Learned estimates of DFT results for materials that may not exist (not first-principles results):

We ran ML-r²SCAN+rVV10 on TiO2 (110) [P4_2/mnm] on top of WS2 (0001) (remark: this method failed a lab check) and found that its work of separation is 0.3 J/m².

When Pm-3m ScAl3(110) on Pm-3m TmTl(111) is calculated with ML-r²SCAN+rVV10 (remark: this method failed a lab check), the work of separation is 2.3 J/m².

We ran ML-r²SCAN+rVV10 on ZrSi2 (021) on top of cubic ZrO2 (111) (remark: this method failed a lab check) and found that its work of separation is 1.0 J/m².

We ran ML-r²SCAN+rVV10 on Pm-3m Ca3BiN(110) on P-6m2 GaSe(0001) (remark: this method failed a lab check) and found that its work of separation is 0.4 J/m².

We ran ML-r²SCAN+rVV10 on P63mc GaN(11-20) on F-43m InAs(100) (remark: this method failed a lab check) and found that its work of separation is 1.2 J/m².

We ran ML-r²SCAN+rVV10 on Nb (110) on top of MgS (100), coincidence cell 2 (remark: this method failed a lab check) and found that its work of separation is 1.3 J/m².

We ran ML-r²SCAN+rVV10 on GaSe (0001) [P6_3/mmc] on top of CaS (100) (remark: this method failed a lab check) and found that its work of separation is 0.3 J/m².

We ran ML-r²SCAN+rVV10 on Hf3Al3C5 (0001) on top of SiO2 (101) [I-42d] (remark: this method failed a lab check) and found that its work of separation is 2.9 J/m².

When Fm-3m Pt(110) on Pnma GdGaO3(001) is calculated with ML-r²SCAN+rVV10 (remark: this method failed a lab check), the work of separation is 2.0 J/m².

When LaZn5 (0001) on top of RuIn3 (101) is calculated with ML-r²SCAN+rVV10 (remark: this method failed a lab check), the work of separation is 2.4 J/m².

When Pnma YAlO3(100) on Fm-3m Pt(111), fit 4 is calculated with ML-r²SCAN+rVV10 (remark: this method failed a lab check), the work of separation is 1.7 J/m².

We ran ML-r²SCAN+rVV10 on AuZn (100) on top of SiO2 (001) [P4_12_12], coincidence cell 2 (remark: this method failed a lab check) and found that its work of separation is 1.8 J/m².

We ran ML-r²SCAN+rVV10 on NiSi (111) on top of MnSb (10-11) (remark: this method failed a lab check) and found that its work of separation is 2.5 J/m².

When Cu3Al (001) on top of BiOF (001) is calculated with ML-r²SCAN+rVV10 (remark: this method failed a lab check), the work of separation is 0.7 J/m².

We ran ML-r²SCAN+rVV10 on CoSi (100) on top of TbMg (100) (remark: this method failed a lab check) and found that its work of separation is 3.3 J/m².

When Sb2AsS2 (20-1) on top of BaHBr (101) is calculated with ML-r²SCAN+rVV10 (remark: this method failed a lab check), the work of separation is 0.4 J/m².

We ran ML-r²SCAN+rVV10 on Al (100) on top of Zn2SnO4 (101) [spinel (111)] (remark: this method failed a lab check) and found that its work of separation is 1.9 J/m².

When Immm V3B4(001) on I-42d CuInSe2(110) is calculated with ML-r²SCAN+rVV10 (remark: this method failed a lab check), the work of separation is 2.6 J/m².

When BaTe (100) on top of MgB4 (101), coincidence cell 2 is calculated with ML-r²SCAN+rVV10 (remark: this method failed a lab check), the work of separation is 0.9 J/m².

We ran ML-r²SCAN+rVV10 on CsCl (100) on top of Ba4Ta2O9 (0001) (remark: this method failed a lab check) and found that its work of separation is 0.6 J/m².

We ran ML-r²SCAN+rVV10 on Ag2F (01-11) on top of CuSbS2 (001) (remark: this method failed a lab check) and found that its work of separation is 0.8 J/m².

When Pt2Si (100) on top of hexagonal MoTe2 (0001) is calculated with ML-r²SCAN+rVV10 (remark: this method failed a lab check), the work of separation is 0.9 J/m².

We ran ML-r²SCAN+rVV10 on tetragonal CeO2 (101) on top of HfS2 (0001) (remark: this method failed a lab check) and found that its work of separation is 0.4 J/m².

We ran ML-r²SCAN+rVV10 on P63/mmc Cr2AlC(0001) on R-3m BaSiF6(11-20) (remark: this method failed a lab check) and found that its work of separation is 0.6 J/m².

We ran ML-r²SCAN+rVV10 on Cu (110) on top of Cu (110), coincidence cell 2 (remark: this method failed a lab check) and found that its work of separation is 3.7 J/m².

We ran ML-r²SCAN+rVV10 on NbP (001) on top of InSe (0001) [P-6m2] (remark: this method failed a lab check) and found that its work of separation is 2.0 J/m².

When MgTe2 (100) on top of tetragonal BaTiO3 (100), coincidence cell 3 is calculated with ML-r²SCAN+rVV10 (remark: this method failed a lab check), the work of separation is 0.5 J/m².

We ran ML-r²SCAN+rVV10 on Pm-3m RuAl(110) on Fddd Ag2SO4(111) (remark: this method failed a lab check) and found that its work of separation is 1.6 J/m².

We ran ML-r²SCAN+rVV10 on KrF2 (112) on top of 4H SiC (0001)B, coincidence cell 4 (remark: this method failed a lab check) and found that its work of separation is 4.5 J/m².

We ran ML-r²SCAN+rVV10 on Sr2Ta2O7 (010) on top of InGaSb2 (100) [zincblende (110)] (remark: this method failed a lab check) and found that its work of separation is 0.4 J/m².

When NbSe2 (0001) on top of Fe (111) is calculated with ML-r²SCAN+rVV10 (remark: this method failed a lab check), the work of separation is 2.1 J/m².

When ZrS3 (001) on top of AgScSe2 (10-10), coincidence cell 2 is calculated with ML-r²SCAN+rVV10 (remark: this method failed a lab check), the work of separation is 0.3 J/m².